Estimates for ideal, clean interfaces

CaZrO3 (001) on a ZnSe (110) substrate | ML-predicted r²SCAN+rVV10 | ideal work of separation (W_sep) 0.99 J/m^2
Y (0001)–Mo2C (111) interface | ML-predicted r²SCAN+rVV10 (remark: this method has passed no lab check, and failed one on pairs that react) | separation work 3.4 J/m^2
I41/a BaAu2O4(101) on P42/mnm MgF2(110) | ML-predicted r²SCAN+rVV10 | ideal work of separation (W_sep) 0.82 J/m^2
Ni3Sn4 (001) on a Pt2B (10-10) substrate | ML-predicted r²SCAN+rVV10 | ideal work of separation (W_sep) 2.49 J/m^2
Nb2C (100) on a Ti9Se2 (010) substrate | ML-predicted r²SCAN+rVV10 | ideal work of separation (W_sep) 3.22 J/m^2
TiSi (110) on a trigonal GeO2 (01-11) substrate | ML-predicted r²SCAN+rVV10 (remark: this method failed a lab check: work of separation) | ideal work of separation (W_sep) 2.21 J/m^2
Fd-3m ZnGa2O4(110) on Fm-3m PbSe(110) | ML-predicted r²SCAN+rVV10 | ideal work of separation (W_sep) 0.82 J/m^2
Pm-3m Ba3SnO(110) on Pna21 ZnSiN2(010) | ML-predicted r²SCAN+rVV10 (remark: this method failed a lab check: work of separation) | ideal work of separation (W_sep) 1.25 J/m^2
PtTe (0001) on an YGe3 (001) substrate | ML-predicted r²SCAN+rVV10 | ideal work of separation (W_sep) 1.04 J/m^2
Na (100) on a CaBr2 (100) substrate | ML-predicted r²SCAN+rVV10 (remark: this method failed a lab check: work of separation) | ideal work of separation (W_sep) 0.19 J/m^2
CuCrO2 (1-102) on a PbSe (100) substrate | ML-predicted r²SCAN+rVV10 | ideal work of separation (W_sep) 0.74 J/m^2
P63/mmc Dy(10-11) on Pmc21 AlInN2(010) [wurtzite (10-10)] | ML-predicted r²SCAN+rVV10 (remark: this method failed a lab check: work of separation) | ideal work of separation (W_sep) 3.2 J/m^2